Surrogate-model predictions for known or invented materials (not simulated directly).

When gallium at the beryllium position (Ga_Be) in tetragonal BeSiAs2 (space group I-42d, No. 122) is calculated with ML-HSE06 (remark: further charges may be stable), the transition level ε(+/0) measured from the VBM is 1.62 eV. When barium at the calcium position (Ba_Ca) in PbCl2-type calcium fluoride is calculated with ML-HSE06 (remark: further charges may be stable), the transition level ε(+/0) measured from the VBM is 2.42 eV. When a phosphorus-on-silicon antisite defect (P_Si) in tetragonal cadmium silicon phosphide (space group I-42d, No. 122) is calculated with ML-r²SCAN with HSE06 band edges (remark: further charges may be stable), the transition level ε(+/0) measured from the VBM is 1.80 eV. We ran ML-DD-RSH-CAM on N on Si's site in Sr3SiO (space group Pnma) (remark: further charges may be stable) and found that its transition level ε(+/0) measured from the VBM is 0.38 eV. When interstitial hydrogen (H_i) in orthorhombic CuAlZrS4 (space group Imma, No. 74) is calculated with ML-HSE06 (remark: further charges may be stable), the transition level ε(+/0) measured from the VBM is 0.98 eV. When F vacancy in Rb2GeF4 (space group Cmcm) is calculated with ML-HSE06 (remark: further charges may be stable), the transition level ε(+/0) measured from the VBM is 2.51 eV. When La on Ca's site in Ca4Si2O7F2 (space group P21/c) is calculated with ML-r²SCAN with HSE06 band edges (remark: further charges may be stable), the transition level ε(+/0) measured from the VBM is 5.75 eV. We ran ML-HSE06 on tellurium at the fluorine position (Te_F) in tetragonal magnesium fluoride (space group P4_2/mnm, No. 136) (remark: further charges may be stable) and found that its transition level ε(+/0) measured from the VBM is 3.83 eV. When a native potassium interstitial (K_i) in cubic ordered K0.75Rb0.25S (space group P-43m, No. 215) is calculated with ML-HSE06 (remark: further charges may be stable), the transition level ε(+/0) measured from the VBM is 2.42 eV. We ran ML-r²SCAN with HSE06 band edges on O on N's site in Mg4ZrN4 (space group P-1) (remark: further charges may be stable) and found that its transition level ε(+/0) measured from the VBM is 2.35 eV. We ran ML-HSE06 on interstitial F in HfGeF8 (space group P21/c) (remark: further charges may be stable) and found that its transition level ε(+/0) measured from the VBM is 1.46 eV.